{"formula": "a-Sn0.8Ga0.2O1.9 on a Si substrate", "xc": "ML-r2SCAN with hybrid band edges", "remark": "a learned potential made the glass; this method failed a lab check", "conduction-band edge of the insulator above that of the semiconductor [eV]": -1.4}